All values below are estimates from a machine-learned model of what the named method would give, not calculations or measurements. Some random noise has been added.

In this work, the defect-defect binding energy for the defect formed when an empty O lattice site captures the Cr_i defect in orthorhombic Si2N2O (remark: all defects neutral) at the ML-HSE06 level is 3.3 eV.
According to ML-r2SCAN, the relaxed adhesion energy (work per area to split the interface, minimized over which surface keeps the impurity) for Ag(111)/fluorite-type NiSi2(111) with C impurities at 8.0e14 cm⁻² between film and substrate (remark: not checked against measurements) equals 0.8 J/m².
Applied to a pair of adjacent defects in ZnSe (F-43m) comprising Mn substituting for Zn and the Sr-on-Zn substitution, ML-HSE06 gives the neutral-pair binding energy as about 0.8 eV.
Checked the ML-HSE06 defect-pair binding energy for a defect pair in germanium with one B atom in an interstitial position next to Y at a site normally held by Ge (remark: all defects neutral) and got 3.2 eV.
Checked the ML-r2SCAN+rVV10 work of separation (relaxed, with the impurity staying on whichever surface gives the lower energy) for the W(110)/matlockite-type LaOBr(001) interface after the addition of a sheet density of 2.3e14 F atoms per cm² (remark: this method failed a lab check: a work of adhesion's change between two substrates) and got 0.84 J/m2.
For reference, the ML-r2SCAN dopant segregation energy for an extra Ni atom between lattice sites at the SiGe(001) face beneath a layer of Sc5Si3 (Mn5Si3 type) (remark: an idealized interface) is -1.9 eV.
Q: What is the ML-HSE06 pair binding energy for a defect pair in SnO2 with one vanadium atom in place of a host Sn atom next to Si substituting for O (remark: all defects neutral)? A: 1.15 eV.
Entry for a layer of Ag(111) on a substrate of HfO2(101) (tetragonal zirconia structure) with 1.1e15 atoms/cm² of P sandwiched between them (remark: this method failed a lab check: a work of adhesion's change between two substrates): ML-r2SCAN+rVV10 work of separation = 1.0 J/m2.
According to ML-r2SCAN, the segregation energy (minimum dopant energy over interface sites minus its energy within the semiconductor) for an interface between Mg (hcp) and Si(110) containing the O interstitial (remark: an idealized interface) equals -1.98 eV.
Result for the As2Ga2V complex in Ge (Fd-3m), ML-HSE06 level, total binding energy (neutral cluster relative to all its separate neutral parts, positive if bound): 3.92 eV.
The ML-r2SCAN interfacial work of separation for a film of Ag(111) on rock salt-type TaN(001) with C at an areal density of 12.3 nm^-2 at the interface (remark: not checked against measurements) is 1.4 J/m2.
The ML-r2SCAN number for the segregation energy (energy change on moving the dopant from inside the semiconductor to its most stable interface site) of the C-on-Ge substitution at the junction of Sc5Si3 and Ge(001) (remark: an idealized interface) is -1.1 eV.
For the Sb-on-Ge substitution at the interface of Mo3Si on Ge(001) (remark: an idealized interface), the ML-r2SCAN interface segregation energy is about -1.06 eV.
